Estimates for ideal, clean interfaces

Compound, Theory, Remark, Result
CuPd(110)/LaOBr(001) (matlockite type), surrogate r2SCAN+rVV10, this method failed a lab check: a work of adhesion's change between two substrates, interfacial cleavage energy 0.58 J m-2
Fm-3m YH2(110) on Fd-3m ZrMo2(111), surrogate r2SCAN+rVV10, -, work of separation (WoS) 2.43 J m-2